Surrogate-model predictions for possibly hypothetical materials:

According to ML-r2SCAN meta-GGA, Cu9Co2SiAs3 in I-42m has a predicted energy gap of 0.0 eV.
According to ML-r2SCAN meta-GGA, Ca5Ge6As4Au5 in I4 has a Drude plasma energy ħΩ_p of 2.9 eV.
At the ML-r2SCAN+rVV10 level, LaCu2Te3 in C2/m shows a B0 of 38 GPa.
According to ML-r2SCAN meta-GGA, Al2SiO5 in Cmcm (remark: without LO-TO splitting) has a highest optical phonon frequency at Γ of 1014 cm-1.